Rough figures, taken from calculations and perturbed at random

[approximate HSE] wurtzite AlN, missing aluminum atom next to interstitial hydrogen (v_Al–H_i) (remark: v_Al can rearrange into a lower defect): Eb for Fermi energy at mid-gap (positive means attraction) = 4.83 eV
[approximate HSE] monoclinic HfO2 (P21/c, #14), hafnium-site lanthanum next to hafnium-site yttrium (La_Hf–Y_Hf): Eb for La_Hf[1−] + Y_Hf[1−] → (La_Hf–Y_Hf)[2−] (positive means attraction) = 0.01 eV
[approximate HSE] monoclinic Ga2O3, gallium-site germanium next to gallium-site germanium (Ge_Ga–Ge_Ga): Eb for Fermi level at the host's own trapped hole's level (positive means attraction) = -0.3 eV
[approximate HSE] 4H-SiC, carbon-site phosphorus next to a silicon-on-carbon antisite defect (P_C–Si_C): Eb for P_C[1+] + Si_C[0] → (P_C–Si_C)[1+] (positive means attraction) = 0.44 eV
[approximate HSE] wurtzite GaN (P63mc), Mg on Ga's site next to a vacancy of N: Eb for Fermi energy at mid-gap (positive means attraction) = 0.85 eV
[approximate HSE] zinc-blende GaP (F-43m), S on P's site next to a vacancy of Ga (remark: v_Ga can rearrange into a lower defect): Eb for S_P[1+] + v_Ga[3−] → (S_P–v_Ga)[2−] (positive means attraction) = 1.6 eV
[approximate HSE] monoclinic ZrO2, missing oxygen atom next to interstitial hydrogen (v_O–H_i): Eb for v_O[1−] + H_i[1−] → (v_O–H_i)[2−] (positive means attraction) = 0.68 eV
[approximate HSE] β-Si3N4 (P63/m), C on N's site next to Si on N's site: Eb for C_N[1−] + Si_N[1−] → (C_N–Si_N)[2−] (positive means attraction) = -0.37 eV
[approximate HSE] cubic GaSb, gallium-site beryllium next to a missing gallium atom (Be_Ga–v_Ga) (remark: Be_Ga–v_Ga(-1) may not be converged): Eb for Fermi energy at the valence band edge (positive means attraction) = 0.19 eV
[approximate HSE] diamond cubic Si (Fd-3m, #227), single vacancy next to interstitial lithium (v_Si–Li_i) (remark: the atom fills the vacancy; the host may rearrange around v_Si(-2)): Eb for v_Si[2−] + Li_i[1+] → (v_Si–Li_i)[1−] (positive means attraction) = 1.65 eV
[approximate HSE] ZrSiO4 (I41/amd, #141), oxygen-site fluorine next to silicon-site phosphorus (F_O–P_Si): Eb for neutral defects (positive means attraction) = 2.89 eV
[approximate HSE] quartz (SiO2) (P3221, #154), silicon-site hafnium next to silicon-site tin (Hf_Si–Sn_Si): Eb for neutral defects (positive means attraction) = -0.15 eV
[approximate HSE] zinc-blende GaAs, arsenic-site nitrogen next to a missing gallium atom (N_As–v_Ga) (remark: v_Ga can rearrange into a lower defect): Eb for N_As[0] + v_Ga[3−] → (N_As–v_Ga)[3−] (positive means attraction) = 0.57 eV
[approximate HSE] 2H-MoS2 (P63/mmc), Nb on Mo's site next to Se on S's site: Eb for neutral defects (positive means attraction) = 0.49 eV
[approximate HSE] rutile SnO2 (P42/mnm, #136), oxygen-site nitrogen next to tin-site zinc (N_O–Zn_Sn): Eb for Fermi energy at mid-gap (positive means attraction) = 3.38 eV
[approximate HSE] h-BN, boron-site magnesium next to interstitial hydrogen (Mg_B–H_i): Eb for Mg_B[0] + H_i[1+] → (Mg_B–H_i)[1+] (positive means attraction) = 2.01 eV